# Surrogate-model predictions for real and hypothetical materials (not simulated directly)

MnIr(112)/lanthanum zirconate (110)
functional: ML-r2SCAN+rVV10
interface dipole potential: 1.36 eV